Estimated by a model fitted to DFT

Formula, Functional, Remark, Result
body-centered cubic V(110)/tetragonal CuAu(110) stack, ML-r2SCAN+rVV10, -, work of separation (WoS) 3.81 J m⁻²
β-Co(100)/D0a Cu₃Al(001) stack, ML-r2SCAN+rVV10, -, work of separation (WoS) 3.69 J m⁻²
Fm-3m SrSe(100) on Fd-3m Ge(110), ML-r2SCAN+rVV10, -, work of separation (WoS) 0.51 J m⁻²
orthorhombic La₂TiO₅(001)/cubic CeO₂(110) stack, ML-r2SCAN+rVV10, -, work of separation (WoS) 2.24 J m⁻²
Mg(0001)/SnO₂(101), ML-r2SCAN+rVV10, this method failed a lab check: a work of adhesion's change between two substrates, interfacial cleavage energy 5.17 J m⁻²
P6/mmm HfB2(0001) on P-3m1 La2O2S(0001), ML-r2SCAN+rVV10, this method failed a lab check: work of separation, work of separation (WoS) 2.04 J m⁻²
orthorhombic CuSe₂(010)/monoclinic Cu₆Sn₅(001) stack, ML-r2SCAN+rVV10, -, work of separation (WoS) 1 J m⁻²
hexagonal ScTe(101̄3)/orthorhombic IrSi(010) stack, ML-r2SCAN+rVV10, -, work of separation (WoS) 2.68 J m⁻²
Sr(001)/CoSi₂(111), ML-r2SCAN+rVV10, "this method has passed no lab check, and failed one on pairs that react", interfacial cleavage energy 2.04 J m⁻²
cubic ZrRh₃(111)/NaCl-type KI(110) stack, ML-r2SCAN+rVV10, this method failed a lab check: work of separation, work of separation (WoS) 0.8 J m⁻²
413 MAX phase AlTi₄N₃(0001)/rhombohedral B₆P(011̄2) stack, ML-r2SCAN+rVV10, this method failed a lab check: work of separation, work of separation (WoS) 5.22 J m⁻²
cubic Laves phase YRh₂(110)/hexagonal Ta₄AlC₃(0001) stack, ML-r2SCAN+rVV10, -, work of separation (WoS) 4.57 J m⁻²
Al(111)/LiCl(110), ML-r2SCAN+rVV10, this method failed a lab check: a work of adhesion's change between two substrates, interfacial cleavage energy 0.28 J m⁻²
P63/mmc Pt2Si3(10-10) on Fddd TiSi2(111), ML-r2SCAN+rVV10, -, work of separation (WoS) 2.34 J m⁻²
rhombohedral Pt₃Te₄(0001)/monoclinic TaAs₂(201̄) stack, ML-r2SCAN+rVV10, -, work of separation (WoS) 0.74 J m⁻²
P63/mmc NiAs(10-10) on P63/mmc Ti3Al(0001), ML-r2SCAN+rVV10, -, work of separation (WoS) 3.25 J m⁻²